Estimates from a network trained on simulations for materials that may not exist (not simulated directly)

* Ba4O3F2 in R-3m: ML-r2SCAN meta-GGA predicted electronic band gap 3.33 eV
* Mg2Pd3Sn2 in R3m, rhombohedral, neutral magnesium-site vacancy, Mg-rich limit: ML-r2SCAN meta-GGA defect formation energy 1.76 eV
* amorphous W68Ca21Zr11 oxynitride with 30% N: ML-r2SCAN+rVV10 (remark: a learned potential made the glass) volumetric mass density 6.39 g/cm³
* Ta3TiV10AuC5 in Cccm, orthorhombic: ML-GGA-PBEsol electron-phonon resistivity at 300 K 46.5 μΩ cm
* InTi2AsO8 in P21/c, monoclinic, (111) surface plane: ML-r2SCAN meta-GGA ionization potential (IP) 7.66 eV
* ZrTi3Se8 in P21/c, monoclinic: ML-HSE06 hybrid DFT predicted electronic band gap 0.20 eV
* Zr (0001)/scheelite-structured LiYF4 (101): ML-r2SCAN+rVV10 (remark: this method failed a lab check) work of separation 0.92 J/m2
* Fr3AgV2O7 in C2/m: ML-HSE06 hybrid DFT predicted electronic band gap 4.30 eV
* a-Co26Fe19Si18B37 (at.%): ML-r2SCAN meta-GGA (remark: a learned potential made the glass) volumetric mass density 6.48 g/cm³
* Nb9MoO25 in C2, monoclinic: ML-r2SCAN+U (remark: without LO-TO splitting) top zone-centre optical mode 971 1/cm
* Co(0001) on KBr(110) (rock salt structure): ML-r2SCAN+rVV10 (remark: this method failed a lab check) work of separation 0.52 J/m2
* La4Pd3Cu in Pmm2, orthorhombic: ML-r2SCAN meta-GGA bulk modulus K 65 GPa
* amorphous Ta71Sc29 oxynitride with 10% N: an ML model of a learned potential volumetric mass density 6.09 g/cm³
* TlSiS in R-3m, rhombohedral: ML-r2SCAN+D4 shear modulus G 16.4 GPa
* NiZnGeO4 in Pnma, orthorhombic, (103) surface plane: an ML model of the study of adsorption in HSE06 (starting from r2SCAN's structures) hybrid-DFT (HSE06) adsorption energy for *H -0.47 eV
* a-TiO2–Ta2O5–PbO (80.9 mol% TiO2, 12.4 mol% Ta2O5, 6.7 mol% PbO): ML-r2SCAN+rVV10 (remark: a learned potential made the glass) formation energy per atom -3.16 eV/atom
* NbN (100)/ML GeSe junction: ML-r2SCAN+rVV10 with HSE06 band edges (remark: this method failed a lab check) barrier height Φ_Bn 0.46 eV
* InAs0.25P0.75/In0.6875Al0.3125As0.0625P0.9375 heterojunction grown on GaAs(001): ML-HSE06+SOC (remark: this method failed a lab check) conduction band lineup (In0.6875Al0.3125As0.0625P0.9375 measured from InAs0.25P0.75) 0.54 eV
* Al0.5Ga0.5As/Si heterojunction grown on Si0.125Ge0.875(001): ML-HSE06+SOC (remark: this method failed a lab check) conduction band lineup (Si measured from Al0.5Ga0.5As) -0.91 eV
* Ca10UAl6N14 in C2/c, monoclinic: ML-r2SCAN meta-GGA average lattice thermal conductivity κ_L at 300 K without isotope scattering (Boltzmann transport equation, r2SCAN) 3.6 W/mK
* LiZn2Mn3O8 in C2/m, monoclinic: ML-r2SCAN+U electron effective mass m* 1.06 m_0
* Lu3Y2Ga9 in Immm, (123) surface: ML-r2SCAN meta-GGA surface energy γ 1.15 J/m2
* Mo (110)/scheelite-structured HfGeO4 (001): ML-r2SCAN+rVV10 with HSE06 band edges barrier height Φ_Bn 1.95 eV
* NaLiCa2O4 in P-3m1, trigonal, at T = 300 K: ML-r2SCAN meta-GGA isotopically pure lattice thermal conductivity 4.9 W/mK
* Ti2Mo4N5 in C2/m, monoclinic: ML-r2SCAN meta-GGA electron-phonon resistivity at 300 K 66 μΩ cm
* GaAl3N4 in P-43m, cubic, vacancy-mediated aluminum self-diffusion, ion charge: 3, path: the easiest: ML-HSE06 on a learned potential's paths activation barrier for hopping 2.40 eV
* C2/c LaNbO4(010) on Cc Cu2GeSe3(010): ML-r2SCAN+rVV10 (remark: this method failed a lab check) work of separation 0.74 J/m2
* Y3TaO7 in C2221, Tb on Y's site: an ML model of the study of a defect (r2SCAN, against HSE06's band edges) (remark: further charges may be stable) defect formation enthalpy at mid-gap E_F under the growth conditions most favourable to the defect -0.03 eV
* K3Ag2InCl6 in C2/m, monoclinic: ML-r2SCAN+rVV10 electron effective mass m* 0.67 m_0
* tetragonal Ba2TiSi2O8 (100)/InSe (0001) [P63/mmc] interface: ML-r2SCAN+rVV10 with HSE06 band edges valence band lineup (Ba2TiSi2O8 measured from InSe) -2.50 eV
* Ni3In/a-ZrO2 stack: ML-r2SCAN meta-GGA (remark: a learned potential made the glass; this method failed a lab check) effective work function of the metal on the dielectric 4.12 eV
* Be3SiPS2Cl3 in Fmm2, orthorhombic: ML-r2SCAN+rVV10 formation enthalpy -1.16 eV/atom